Estimates for ideal, clean interfaces

the cubic LiH(100)/tetragonal BiOBr(001) interface was studied in ML-predicted r2SCAN+rVV10, where its work of separation equals 0.35 J/m².
Within ML-predicted r2SCAN+rVV10, the tetragonal Gd2BiO2(101)/tetragonal Nb5Te4(110) interface is found to have a work of separation of 0.85 J/m².